Predictions of a model fitted to DFT for possibly hypothetical materials (not calculations):

Crystal  Symmetry  Theory  Result
monoclinic ZnBe<sub>5</sub>N<sub>4</sub>  Cm  ML-DFT-HSE06  high-frequency dielectric constant ε<sub>∞</sub> 4.6
CrFeO2F2  P2/c  ML-DFT-HSE06  high-frequency dielectric constant ε<sub>∞</sub> 4.0
cubic Cs<sub>3</sub>Re<sub>3</sub>S<sub>4</sub>I<sub>4</sub>  Fm-3m  ML-DFT-HSE06  high-frequency dielectric constant ε<sub>∞</sub> 3.9
orthorhombic SrSn<sub>2</sub>Te<sub>3</sub>  Immm  ML-DFT-r2SCAN  optical dielectric constant calculated with r2SCAN 19
RbLu(SO4)2  P2/c  ML-DFT-r2SCAN  high-frequency dielectric constant ε<sub>∞</sub> 2.6
ZnSrGeSe₄  No. 47  ML-DFT-r2SCAN  optical dielectric constant calculated with r2SCAN 5.8
hexagonal BP  P6<sub>3</sub>mc  ML-DFT-r2SCAN  high-frequency dielectric constant ε<sub>∞</sub> 9
Ca(NH3)2C2O4  C2/c  ML-DFT-HSE06  high-frequency dielectric constant ε<sub>∞</sub> 2.3